Source of all values: a machine-learned model estimating the named method's output, not calculations or measurements. Some random noise has been added.

Result for Mo2C (111) (ζ-Fe2N type) coated with Cu (001), with 6.1e14 atoms/cm² of F at the boundary (remark: not checked against measurements), ML-estimated DFT (r2SCAN) level, relaxed work of separation: about 0.7 J/m^2.
Density functional theory with ML-estimated hybrid DFT (HSE06) puts the complex binding energy (neutral defects, energy released on pairing) for the (Ag(i)–Hf(i)) defect complex in beta-Ga2O3 (C2/m, monoclinic) at -0.35 eV.
In ML-estimated DFT (r2SCAN), the segregation energy (dopant energy at the best interface site minus that inside the semiconductor) associated with substitutional Se at an interface site in the ScSi/SiGe (100) stack (remark: an idealized interface) is -3.0 eV.
Modelling an interstitial Ag atom placed at the PtSi (MnP type)-on-SiGe (110) interface (remark: an idealized interface) with ML-estimated DFT (r2SCAN), one finds that the interface segregation energy (lowest-energy interface site minus semiconductor bulk site) is about -1.9 eV.
In ML-estimated hybrid DFT (HSE06), the total cluster binding energy associated with the Se3SV complex in diamond cubic elemental silicon (remark: all defects neutral) is about 10.80 eV.
Note on the Sc (0001)-on-VB (111) (CrB type) interface carrying 5.7 F atoms per square nanometre (remark: this method has passed no lab check, and failed one on pairs that react): impurity-modified work of separation with ML-estimated r2SCAN+rVV10 is 2.84 J/m^2.
Question: For Nb3Rh on SiGe (110) with substitutional Be on the Si site at the interface (remark: an idealized interface), what is the energy of segregation (dopant at the optimal interface site minus dopant in the semiconductor) in ML-estimated DFT (r2SCAN)? Answer: -0.8 eV.
Using ML-estimated hybrid DFT (HSE06), we find that the complex binding energy (neutral defects, energy released on pairing) for the Mn_i-Mn_i complex in 3C-GaP is 2.16 eV.
Here the relaxed separation work for Cu (001) on TaN-terminated Ta2N (-12-11) (ε-Fe2N type) with Cl at an areal density of 7.8 nm^-2 trapped beneath the film (remark: not checked against measurements) is given by ML-estimated DFT (r2SCAN) as 0.12 J/m^2.
Question: For Hf at an interstitial site placed at the TiPdGe (relaxed from COD 8102974)-on-Si (100) interface (remark: an idealized interface), what is the interfacial segregation energy (energy at the preferred interface site, taking the semiconductor interior as zero) in ML-estimated DFT (r2SCAN)? Answer: -1.9 eV.
